IrSn in contact with diamond(001) by ML-r2SCAN => interface energy 4.23 J/m²